## Re (0001)/Al-terminated Ta₂AlC (0001) (211 MAX type)
ML-r2SCAN+rVV10 results
remark: this method failed a lab check
ideal work of separation: 4.56 J/m2

## amorphous Si65Al25B10 oxynitride with 15% N
ML-r2SCAN with HSE06's shift results
remark: a learned potential made the glass; this method failed a lab check
predicted Tauc-plot optical bandgap: 6.06 eV

## Al₁₃S₂₁Tl₃ [Cm]
ML-r2SCAN results
compression modulus: 30.2 GPa

## Rb2MgSnS4 [I-4]
ML-r2SCAN+rVV10 results
effective mass of electrons: 0.43 m0

## CuF₆KRb₂ [P3̄1m]
ML-r2SCAN results
ε(0): 6.53

## amorphous B0.9Si0.1O0.94N0.4 on GaN
ML-r2SCAN with hybrid band edges results
remark: a learned potential made the glass; this method failed a lab check
CBO (barrier for electrons): 4.24 eV

## Mo2N on ZnO(10-10)
ML-r2SCAN results
interfacial energy γ: 1.09 J/m2

## (101̄) AlCa₂PdS₄ surface [Cm]
ML-r2SCAN results
ionization potential (IP): 4.62 eV

## Zn2Te3O8 [C2/c], Al on Zn's site, in the growth that favours it most
ML-r2SCAN with HSE06 band edges results
remark: further charges may be stable
formation energy (EF = Eg/2): 0.39 eV

## Ir (100)/InSe monolayer contact
ML-r2SCAN+rVV10 results
rigid work of separation: 2.04 J/m2

## Pa5Si2Bi5S10 [Pmc21]
ML-r2SCAN results
enthalpy of formation: -1.18 eV/atom

## Hf2Ga3 on AlGaN2(000-1)
ML-r2SCAN results
interfacial energy γ: 0.43 J/m2

## Cr(110) on Pb-ended PbTiO3(100) (tetragonal perovskite structure)
ML-r2SCAN+rVV10 results
remark: this method failed a lab check
ideal work of separation: 1.25 J/m2

## Cl₆CuNaRe [P2₁]
ML-r2SCAN+rVV10 results
effective mass of electrons: 7.2 m0

## LiAl2In2Se4S [C2/m]
ML-r2SCAN results
κL (avg., isotopically pure, 300 K, r2SCAN-BTE): 2.81 W/m·K

## β-Al₀.₂₅In₀.₂₅Ga₁.₅O₃/β-Al₁.₅In₀.₂₅Ga₀.₂₅O₃ heterostructure on β-Al₁.₅Ga₀.₅O₃(2̄01)
an ML model of a dielectric-dependent hybrid+SOC results
remark: this method failed a lab check
conduction band offset of β-Al₁.₅In₀.₂₅Ga₀.₂₅O₃ with respect to β-Al₀.₂₅In₀.₂₅Ga₁.₅O₃: 0.95 eV

## (213) Be₃Co surface [I4/mmm]
ML-r2SCAN results
workfunction: 4.65 eV

## fcc Pt (111) grown on tetragonal SrWO₄ (001)
ML-r2SCAN+rVV10 results
remark: this method failed a lab check
ideal work of separation: 0.74 J/m2

## hexagonal SrPd₅ (101̄0) grown on palmierite-type Sr₃V₂O₈ (0001)
ML-r2SCAN+rVV10 results
remark: this method failed a lab check
ideal work of separation: 1.24 J/m2

## TaV₂/Si (110) interface, with segregated Er
ML-r2SCAN with HSE06 band edges results
remark: this method failed a lab check; 4f levels left out
n-type Schottky barrier: 0.32 eV

## ZrSiSe/BiOBr monolayer contact
ML-r2SCAN+rVV10 results
rigid work of separation: 0.22 J/m2

## HfS2 [P-3m1], H on S's site
ML-r2SCAN+rVV10 with HSE06 band edges results
remark: further charges may be stable
charge-state transition level (−/0) referenced to the VBM: 1.82 eV

## yttrium in copper at 650 K
ML-r2SCAN results
grain boundary segregation free energy: -1.43 eV

## (110) CaHf₂O₆Sr surface [Pmn2₁]
ML-r2SCAN results
E_surf: 1.40 J/m2

## Co₉NbTa₂ [R3̄m]
ML-r2SCAN results
enthalpy of formation: -0.04 eV/atom

## amorphous Ti–Ga–Sb (77 at.% Ti, 14 at.% Ga and 9 at.% Sb)
ML-r2SCAN+rVV10 results
remark: a learned potential made the glass
density ρ: 5.13 g cm⁻³

## GdH₈N₄Rb [C2/c]
ML-r2SCAN results
shear elastic modulus: 8.6 GPa

## Ca₆RhTe₂ [P6̄2m], Rh–Te antisite pair, charge: 0
ML-r2SCAN results
defect formation energy E_form of a closely spaced antisite pair: 1.23 eV

## Tl2TiO5 [Pnma]
ML-r2SCAN results
average linear thermal expansivity at T = 300 K: 7.7 10⁻⁶/K

## (011̄2) Al₃Pd₂Rh surface [P3̄m1]
ML-PBEsol results
E_surf: 1.50 J/m2

## Ba₇GeN₆ [Pbcn], Sb(Ge) center
ML-HSE06 results
remark: further charges may be stable
charge-state transition level (0/+) referenced to the VBM: 1.84 eV

## Ge₀.₉₀₆₂₅Si₀.₀₉₃₇₅/Ge₀.₇₅Si₀.₂₅ heterostructure on Si₀.₀₃₁₂₅Ge₀.₉₆₈₇₅(001)
ML-HSE06+SOC results
remark: this method failed a lab check
conduction band offset of Si₀.₂₅Ge₀.₇₅ with respect to Si₀.₀₉₃₇₅Ge₀.₉₀₆₂₅: -0.09 eV